Surrogate-model predictions

formula & theory & remark & work of separation [J/m²] \\
\hline
Au(111)/Ni$_2$B(112) (CuAl2 structure) interface & surrogate r2SCAN+rVV10 & this method has passed no lab check, and failed one on pairs that react & 3.1 \\
Fm-3m TaN(100) on Pm-3m TbMg(100) & surrogate r2SCAN+rVV10 & - & 2.5 \\
P21/c MoO2(100) on C2/m TaTe2(20-1) & surrogate r2SCAN+rVV10 & - & 0.5 \\
P-3m1 Sm2O2S(01-11) on I4/mmm Sm2O2Te(102) & surrogate r2SCAN+rVV10 & - & 1 \\
TbMg(110) (Pm$\bar{3}$m) on top of Y$_2$O$_3$(110) (Ia$\bar{3}$) & surrogate r2SCAN+rVV10 & this method failed a lab check: work of separation & 1.5 \\
F-43m InP(110) on Pbcn MgTe2O5(110) & surrogate r2SCAN+rVV10 & - & 0.6 \\
P63/mmc Hf2S(0001) on Fm-3m SrCl2(111) & surrogate r2SCAN+rVV10 & this method failed a lab check: work of separation & 0.7 \\
Pnma Sr3SiO(010) on P4/mbm RbAlF4(111) & surrogate r2SCAN+rVV10 & - & 0.7 \\
P4/mmm TaRu(110) on Fd-3m LaRh2(100) & surrogate r2SCAN+rVV10 & - & 4.3 \\
VB$_2$(10$\bar{1}$1) (P6/mmm) on top of Pt(100) (Fm$\bar{3}$m) & surrogate r2SCAN+rVV10 & - & 4.4 \\
P63/mmc SrIn2P2(0001) on P63/mmc WS2(0001) & surrogate r2SCAN+rVV10 & - & 0.6 \\
ThNi$_2$(0001) (P6/mmm) on top of CuAl(001) (C2/m) & surrogate r2SCAN+rVV10 & - & 4 \\
Ir(001)/NiSi(210) (MnP structure) interface & surrogate r2SCAN+rVV10 & this method has passed no lab check, and failed one on pairs that react & 4.6 \\
WN(0001) (P$\bar{6}$m2) on top of Ta$_3$Al$_2$C(100) (P4$_1$32) & surrogate r2SCAN+rVV10 & - & 6 \\
Cmcm Zr3AlN(021) on Fm-3m SrO(100) & surrogate r2SCAN+rVV10 & this method failed a lab check: work of separation & 1.2 \\
Cmcm CaSO4(100) on P-3m1 SrZn2P2(0001) & surrogate r2SCAN+rVV10 & - & 0.4 \\